At the ML-r2SCAN level, Mn$_9$Hf$_4$TeSe$_{18}$ (space group P1) shows a G-modulus of 21.8 GPa. According to ML-r2SCAN, AlNb$_8$Ta$_2$Zr (space group F$\bar{4}$3m) has a bulk modulus B of 166 GPa. At the ML-r²SCAN+rVV10 level, Al$_2$CaSb$_2$ (space group R$\bar{3}$m) shows a G-modulus of 31.3 GPa. According to ML-r²SCAN with hybrid band edges, the GaN/B$_{0.8}$Sr$_{0.2}$O$_{0.85}$N$_{0.37}$ interface (remark: a learned potential made the glass; this method failed a lab check) has an electron barrier height of 3.26 eV. According to ML-r²SCAN+rVV10, a Sr(111) coating on MgWO$_4$($\bar{1}$11) (remark: this method failed a lab check) has a separation work of 1.72 J m-2. At the ML-r²SCAN+rVV10 level, BL IrO$_2$ (SG #160) (remark: this method failed a lab check) shows a work of adhesion (W$_{ad}$) of 0.449 J m-2. According to ML-r²SCAN with HSE06 band edges, the Gd$_{\mathrm{Na}}$ defect in sodium tetrathioarsenate (space group Pmn2$_1$) (at the allowed chemical potentials that minimize its formation energy) (remark: further charges may be stable) has a midgap formation energy of 1.73 eV. At the ML-r2SCAN level, CsGeTaS$_5$ (space group P$\bar{1}$) shows a G-modulus of 10.5 GPa.